Machine-learning estimates, not calculations

Within ML-estimated r2SCAN+rVV10, Zr(0001) on TiSi-ended Ti5Si3(0001) (Mn5Si3 structure) (remark: this method has passed no lab check, and failed one on pairs that react) is found to have a work of separation of 3.6 J m-2.

Within ML-estimated r2SCAN+rVV10, a tetragonal Hf2Ge (112)/hexagonal FeSn (10-10) stack is found to have a work of separation of 3 J m-2.